Machine-learning estimates, not calculations

- alpha-aluminium oxide [R-3c], Be_{Al}–C_{Al} complex: ML-predicted HSE06 E_b for (Be_{Al}–C_{Al})′ from Be_{Al}′ + C_{Al}× (positive = bound) 0.51 eV
- wurtzite aluminium nitride [P63mc], interstitial rhenium (Re_{i}) diffusion, q=+2: estimated HSE06 migration barrier 2.06 eV
- zinc-blende gallium(III) arsenide, In_{Ga}–Be_{i} complex: surrogate HSE06 E_b for neutral defects (positive = bound) 0.1 eV
- zinc-blende gallium(III) phosphide [F-43m], Ti_{Ga}–V_{P} complex: ML-estimated HSE06 E_b for (Ti_{Ga}–V_{P})× from Ti_{Ga}× + V_{P}× (positive = bound) 1.26 eV
- β-trisilicon tetranitride [P63/m], interstitial gallium (Ga_{i}) diffusion, q=0: ML-HSE06 migration barrier 0.26 eV
- TiO2 [P42/mnm], Ta migration by the interstitial mechanism, rutile, charge +5: ML-estimated HSE06 migration barrier 1.38 eV
- quartz (silicon dioxide) [P3221], Cr_{i}–F_{i} complex: surrogate HSE06 (remark: shallow levels aren't counted) (+/0) level relative to the valence band maximum 3.84 eV
- periclase (magnesia), Mn_{Mg}–Y_{Mg} complex: ML-estimated HSE06 E_b for (Mn_{Mg}–Y_{Mg})••• from Mn_{Mg}•• + Y_{Mg}• (positive = bound) -0.73 eV
- 4H-carborundum, B_{Si}–K_{C} complex: surrogate HSE06 (remark: shallow levels aren't counted) (2+/+) level relative to the valence band maximum 1.07 eV
- zinc-blende indium(III) phosphide [F-43m], Sc_{In}–V_{P} complex: ML-estimated HSE06 (remark: shallow levels aren't counted) (3+/+) level's depth below the conduction band minimum 1.16 eV
- wurtzite beryllia [P63mc], B_{Be}–P_{Be} complex: ML-estimated HSE06 E_b for Fermi energy at the conduction band edge (positive = bound) -2.56 eV
- zinc-blende ZnTe [F-43m], interstitial phosphorus (P_{i}) diffusion, q=+3: ML-estimated r²SCAN migration barrier 1.05 eV
- m-hafnium dioxide, Te_{O}–N_{i} complex: ML-HSE06 (remark: shallow levels aren't counted) (4+/3+) level relative to the valence band maximum 1.15 eV
- hexagonal lanthanum(III) oxide, P_{La}–Co_{i} complex: ML-estimated HSE06 E_b for (P_{La}–Co_{i})× from P_{La}× + Co_{i}× (positive = bound) 1.17 eV
- ZrO2 [P21/c], Na migration by the interstitial mechanism, monoclinic, charge +1: surrogate r²SCAN migration barrier 2.03 eV
- c-elemental silicon, silicon self-interstitial paired with vanadium in an interstitial position: ML-predicted HSE06 E_b for neutral defects (positive = bound) 2.46 eV
- hexagonal gallium(III) nitride, As_{N}–F_{N} complex: surrogate HSE06 E_b for neutral defects (positive = bound) 0.84 eV
- zinc-blende gallium(III) antimonide [F-43m], V_{Ga}-mediated La_{Ga} diffusion, q=+3: estimated r²SCAN migration barrier 2.06 eV
- beta-gallia [C2/m], Mo_{Ga}–V_{O} complex: ML-HSE06 (remark: shallow levels aren't counted) (5+/4+) level relative to the valence band maximum 0.73 eV
- ZnSe [F-43m], F migration by the vacancy mechanism, zinc-blende, on Se's site, paired with a vacancy of Se, charge +3: ML-predicted r²SCAN migration barrier 1.64 eV
- BAs [F-43m], Sb migration by the interstitial mechanism, zinc-blende, charge +1: estimated r²SCAN migration barrier 1.83 eV
- 2H-WS2 [P63/mmc], Hf on W's site next to Zn on W's site: ML-predicted HSE06 (remark: shallow levels aren't counted) (-/2-) level relative to the valence band maximum 0.7 eV
- tetragonal rutile stannic oxide, Ca_{Sn}–Li_{Sn} complex: ML-estimated HSE06 (remark: shallow levels aren't counted) (0/-) level relative to the valence band maximum 1.14 eV
- zinc-blende aluminium arsenide [F-43m], interstitial gold (Au_{i}) diffusion, q=+1: ML-predicted r²SCAN migration barrier 0.44 eV
- α-quartz GeO2 [P3121], C on O's site next to In on Ge's site: estimated HSE06 (remark: shallow levels aren't counted) (2+/+) level relative to the valence band maximum 1.74 eV
- HfZrO4 [Pc], interstitial C next to interstitial H, an ordered alloy: ML-estimated HSE06 E_b for (C_{i}–H_{i})••• from C_{i}•• + H_{i}• (positive = bound) 0.25 eV
- rhombohedral yttrium oxide fluoride [R-3m], interstitial chromium (Cr_{i}) diffusion, q=+3: surrogate r²SCAN migration barrier 2.29 eV
- zircon-type hafnium orthosilicate, P_{O}–W_{Hf} complex: ML-estimated HSE06 (remark: shallow levels aren't counted) (3+/2+) level's depth below the conduction band minimum 5.42 eV
- tetragonal SrTiO3 [I4/mcm], Nb on Ti's site next to W on Ti's site: ML-estimated HSE06 (remark: shallow levels aren't counted) (2+/+) level relative to the valence band maximum 3.23 eV
- 2H-tungsten(IV) selenide, Mo_{W}–Co_{i} complex: surrogate HSE06 (remark: shallow levels aren't counted) (+/0) level relative to the valence band maximum 1.34 eV
- SnO [P4/nmm], Br migration by the interstitial mechanism, tetragonal, charge +1: ML-predicted r²SCAN migration barrier 0.75 eV
- ZrSiO4 [I41/amd], Mo on Si's site next to interstitial Cu: estimated HSE06 (remark: shallow levels aren't counted) (4+/3+) level relative to the valence band maximum 1.33 eV